# Neural-network predictions for real and hypothetical materials

compound  space group  theory  static dielectric constant
Ca₂Ag₂IrO₆  No. 12  ML-r²SCANh  10.5
GdAs₆HSe₉S₂  No. 166  ML-r2SCAN  47.1